interface of Ga0.8125Al0.1875P with In0.3125Al0.5625Ga0.125As, (110) orientation, at the in-plane lattice constant of Ge
functional: ML-HSE06+SOC
remark: this method failed a lab check
valence band lineup (Al0.1875Ga0.8125P measured from In0.3125Al0.5625Ga0.125As): -0.31 eV

interface of Ga0.5In0.5P with GaSb0.9375As0.0625, (001) orientation, at the in-plane lattice constant of InAs
functional: ML-HSE06+SOC
remark: this method failed a lab check
valence band lineup (In0.5Ga0.5P measured from GaAs0.0625Sb0.9375): -0.63 eV

interface of GaSb0.8125As0.1875 with Mg0.3125Hg0.6875S, (001) orientation, at the in-plane lattice constant of InAs
functional: ML-HSE06+SOC
remark: this method failed a lab check
valence band lineup (GaAs0.1875Sb0.8125 measured from Hg0.6875Mg0.3125S): 1.28 eV

interface of Al0.0625In0.9375Sb with Hg0.5Mg0.5S0.25Te0.75, (110) orientation, at the in-plane lattice constant of InSb
functional: ML-HSE06+SOC
remark: this method failed a lab check
valence band lineup (In0.9375Al0.0625Sb measured from Hg0.5Mg0.5S0.25Te0.75): 0.74 eV

In0.9375Al0.0625P/In0.5Al0.5As on InAs0.1875P0.8125(001)
functional: ML-HSE06+SOC
remark: this method failed a lab check
valence band lineup (In0.9375Al0.0625P measured from In0.5Al0.5As): -0.18 eV

interface of Ge0.25Si0.75 with Si0.6875Ge0.25Sn0.0625, (001) orientation, at the in-plane lattice constant of Si0.625Ge0.375
functional: ML-HSE06+SOC
remark: this method failed a lab check
valence band lineup (Si0.75Ge0.25 measured from Si0.6875Ge0.25Sn0.0625): -0.17 eV

Al0.125Ga0.875N/In0.1875Al0.8125N on Al0.1875Ga0.8125N(0001)
functional: ML-HSE06+SOC
remark: this method failed a lab check
valence band lineup (Al0.125Ga0.875N measured from In0.1875Al0.8125N): 0.21 eV

GaAs0.5P0.5/In0.5625Al0.125Ga0.3125As0.875Sb0.125 on GaAs0.375P0.625(001)
functional: ML-HSE06+SOC
remark: this method failed a lab check
valence band lineup (GaAs0.5P0.5 measured from In0.5625Al0.125Ga0.3125As0.875Sb0.125): -0.69 eV

interface of CdSe0.4375S0.5625 with Al0.25Ga0.75As0.75Sb0.25, (001) orientation, at the in-plane lattice constant of GaAs
functional: ML-HSE06+SOC
remark: this method failed a lab check
valence band lineup (CdS0.5625Se0.4375 measured from Al0.25Ga0.75As0.75Sb0.25): -1.25 eV

InAs0.1875P0.8125/In0.5625Al0.3125Ga0.125P on GaAs(001)
functional: ML-HSE06+SOC
remark: this method failed a lab check
valence band lineup (InAs0.1875P0.8125 measured from In0.5625Al0.3125Ga0.125P): 0.47 eV

interface of Ge0.9375Si0.0625 with Ge0.40625Si0.59375, (001) orientation, at the in-plane lattice constant of GaAs
functional: ML-HSE06+SOC
remark: this method failed a lab check
valence band lineup (Si0.0625Ge0.9375 measured from Si0.59375Ge0.40625): 0.35 eV

interface of InAs with In0.75Al0.25As0.875Sb0.125, (001) orientation, at the in-plane lattice constant of InP
functional: ML-HSE06+SOC
remark: this method failed a lab check
valence band lineup (InAs measured from In0.75Al0.25As0.875Sb0.125): 0.00 eV

interface of AlAs with Ga0.75In0.25As, (110) orientation, at the in-plane lattice constant of Zn0.375Mg0.625S
functional: ML-HSE06+SOC
remark: this method failed a lab check
valence band lineup (AlAs measured from In0.25Ga0.75As): -0.72 eV

interface of AlSb0.3125As0.6875 with In0.375Al0.5625Ga0.0625As, (001) orientation, at the in-plane lattice constant of GaAs
functional: ML-HSE06+SOC
remark: this method failed a lab check
valence band lineup (AlAs0.6875Sb0.3125 measured from In0.375Al0.5625Ga0.0625As): 0.23 eV

interface of InP with GaSb0.875P0.125, (001) orientation, at the in-plane lattice constant of GaSb
functional: ML-HSE06+SOC
remark: this method failed a lab check
valence band lineup (InP measured from GaP0.125Sb0.875): -0.77 eV

GaAs0.5P0.5/In0.3125Al0.1875Ga0.5P on Si0.75Ge0.25(001)
functional: ML-HSE06+SOC
remark: this method failed a lab check
valence band lineup (GaAs0.5P0.5 measured from In0.3125Al0.1875Ga0.5P): 0.33 eV

interface of CdTe with Ga0.8125Al0.1875Sb, (001) orientation, at the in-plane lattice constant of CdTe
functional: ML-HSE06+SOC
remark: this method failed a lab check
valence band lineup (CdTe measured from Al0.1875Ga0.8125Sb): -0.78 eV

interface of Ga0.25In0.75Sb with Hg0.1875Cd0.8125Se0.25Te0.75, (001) orientation, at the in-plane lattice constant of CdTe
functional: ML-HSE06+SOC
remark: this method failed a lab check
valence band lineup (In0.75Ga0.25Sb measured from Hg0.1875Cd0.8125Se0.25Te0.75): 0.62 eV

AlAs0.5625Sb0.4375/InP on InP(001)
functional: ML-HSE06+SOC
remark: this method failed a lab check
valence band lineup (AlAs0.5625Sb0.4375 measured from InP): 0.40 eV

interface of Zn0.5625Mg0.4375S0.3125Se0.6875 with Ga0.3125Al0.6875As, (001) orientation, at the in-plane lattice constant of ZnSe
functional: ML-HSE06+SOC
remark: this method failed a lab check
valence band lineup (Zn0.5625Mg0.4375S0.3125Se0.6875 measured from Al0.6875Ga0.3125As): -1.18 eV

interface of Al0.875Ga0.125As0.875P0.125 with Al0.375Ga0.625As0.8125P0.1875, (001) orientation, at the in-plane lattice constant of GaAs
functional: ML-HSE06+SOC
remark: this method failed a lab check
valence band lineup (Al0.875Ga0.125As0.875P0.125 measured from Al0.375Ga0.625As0.8125P0.1875): -0.28 eV

interface of GaP0.6875As0.3125 with Al0.375Ga0.625As0.0625P0.9375, (110) orientation, at the in-plane lattice constant of InP
functional: ML-HSE06+SOC
remark: this method failed a lab check
valence band lineup (GaAs0.3125P0.6875 measured from Al0.375Ga0.625As0.0625P0.9375): 0.27 eV

interface of Hg0.1875Mg0.8125S0.75Te0.25 with Al0.75In0.25As, (001) orientation, at the in-plane lattice constant of InP
functional: ML-HSE06+SOC
remark: this method failed a lab check
valence band lineup (Hg0.1875Mg0.8125S0.75Te0.25 measured from In0.25Al0.75As): -0.80 eV

interface of InP0.6875As0.3125 with InP, (001) orientation, at the in-plane lattice constant of GaAs
functional: ML-HSE06+SOC
remark: this method failed a lab check
valence band lineup (InAs0.3125P0.6875 measured from InP): 0.24 eV

Al0.75Ga0.25Sb/In0.1875Ga0.8125As0.375Sb0.625 on GaAs(001)
functional: ML-HSE06+SOC
remark: this method failed a lab check
valence band lineup (Al0.75Ga0.25Sb measured from In0.1875Ga0.8125As0.375Sb0.625): -0.06 eV

interface of GaP0.75As0.25 with Al0.5Ga0.5As0.25P0.75, (001) orientation, at the in-plane lattice constant of GaP
functional: ML-HSE06+SOC
remark: this method failed a lab check
valence band lineup (GaAs0.25P0.75 measured from Al0.5Ga0.5As0.25P0.75): 0.29 eV

interface of Ga0.625Al0.375N with In0.125Al0.8125Ga0.0625N, (0001) orientation, at the in-plane lattice constant of Al0.1875Ga0.8125N
functional: ML-HSE06+SOC
remark: this method failed a lab check
valence band lineup (Al0.375Ga0.625N measured from In0.125Al0.8125Ga0.0625N): 0.16 eV

interface of InSb0.3125P0.6875 with Ge0.0625Si0.9375, (001) orientation, at the in-plane lattice constant of Si
functional: ML-HSE06+SOC
remark: this method failed a lab check
valence band lineup (InP0.6875Sb0.3125 measured from Si0.9375Ge0.0625): 1.00 eV

interface of In0.625Al0.3125Ga0.0625P with In0.3125Al0.6875As0.375P0.625, (001) orientation, at the in-plane lattice constant of GaAs
functional: ML-HSE06+SOC
remark: this method failed a lab check
valence band lineup (In0.625Al0.3125Ga0.0625P measured from In0.3125Al0.6875As0.375P0.625): 0.01 eV

In0.5625Al0.0625Ga0.375As/Zn0.6875Cd0.3125S0.125Se0.625Te0.25 on InP(001)
functional: ML-HSE06+SOC
remark: this method failed a lab check
valence band lineup (In0.5625Al0.0625Ga0.375As measured from Zn0.6875Cd0.3125S0.125Se0.625Te0.25): 0.50 eV

interface of In0.875Al0.125As0.8125Sb0.1875 with In0.5625Al0.3125Ga0.125As0.5Sb0.5, (001) orientation, at the in-plane lattice constant of InAs
functional: ML-HSE06+SOC
remark: this method failed a lab check
valence band lineup (In0.875Al0.125As0.8125Sb0.1875 measured from In0.5625Al0.3125Ga0.125As0.5Sb0.5): -0.11 eV

interface of Si with Ga0.8125In0.1875As, (001) orientation, at the in-plane lattice constant of Ge
functional: ML-HSE06+SOC
remark: this method failed a lab check
valence band lineup (Si measured from In0.1875Ga0.8125As): -0.12 eV